Estimates for ideal, clean interfaces

CuSe₂(101) grown on TmTl(110)
functional: surrogate r2SCAN+rVV10
separation work: 2.2 J/m^2

Mo₂N(101) grown on BeO(112̄0)
functional: surrogate r2SCAN+rVV10
remark: this method failed a lab check: work of separation
separation work: 1.3 J/m^2

P-31m Ta2N(10-10) on C2/c V2Se9(110)
functional: surrogate r2SCAN+rVV10
remark: this method failed a lab check: work of separation
separation work: 2.9 J/m^2

Cmcm NbB(010) on R-3m PtCoO2(11-20)
functional: surrogate r2SCAN+rVV10
separation work: 4.1 J/m^2

CrI₃(0001) grown on K₂S(111)
functional: surrogate r2SCAN+rVV10
separation work: 0.2 J/m^2

Sr₂B₂O₅(001) grown on cubic ZnS(110)
functional: surrogate r2SCAN+rVV10
separation work: 1.1 J/m^2

Fm-3m HoS(100) on Pnma SrHfO3(010)
functional: surrogate r2SCAN+rVV10
remark: this method failed a lab check: work of separation
separation work: 1.3 J/m^2

Ag(001) on Ni2Si(101) (Co2Si structure)
functional: surrogate r2SCAN+rVV10
remark: this method has passed no lab check, and failed one on pairs that react
ideal work of separation (W_sep): 2.5 J/m^2